Learned estimates of DFT results for materials that may not exist (not simulated directly).

ML-r2SCAN+rVV10 gives a (011)-oriented orthorhombic Co<sub>2</sub>BaTe<sub>2</sub>Se<sub>2</sub> surface (space group Cccm) a surface energy of 0.50 J/m². ML-r2SCAN+rVV10 gives a (130)-oriented orthorhombic Tl<sub>2</sub>Po<sub>3</sub> surface (space group Cmc2<sub>1</sub>) a surface energy of 0.28 J/m².